# Approximate values from a learned model (not first-principles results)

| crystal | space group | theory | conduction-band effective mass [m_e] |
|---|---|---|---|
| K₈Eu₂As₄Pb₄Se₁₅S₃ | C2 | ML-r2SCAN+rVV10 | 0.97 |
| Al₂CuO₄ | I4/mmm | ML-r2SCAN | 1.50 |
| RbAl2Ga14CuO26 | Cm | ML-r2SCAN | 11.6 |
| SrCa₂La₃Ag₃S₉ | P3̄ | ML-r2SCAN+rVV10 | 1.22 |
| Cs3SrHg2F9 | P-3m1 | ML-r2SCAN | 0.55 |
| Ge₇H₆ClN₅V | P2₁/c | ML-r2SCAN+rVV10 | 2.38 |
| KBeGaCl₄ | P2₁/m | ML-r2SCAN+rVV10 | 1.11 |
| Fr₂NaVF₆ | Fm3̄m | ML-r2SCAN+U+rVV10 | 36 |
| GaPHF | P3̄m1 | ML-r2SCAN+rVV10 | 0.33 |
| TaIBr4 | Pmmn | ML-r2SCAN | 2.77 |
| FeAsS₄ | P4̄2c | ML-r2SCAN+rVV10 | 4.3 |
| SrGaCrS₄ | P4/mbm | ML-r2SCAN | 1.31 |
| LaTm₃Se₃S₃ | I2₁3 | ML-r2SCAN | 0.87 |
| K2Cu3Se2Br | R-3m | ML-r2SCAN+rVV10 | 0.38 |
| ScZr₉O₂₀ | P1 | ML-r2SCAN | 11.3 |
| CsKBeBr₄ | P2₁/m | ML-r2SCAN+rVV10 | 0.36 |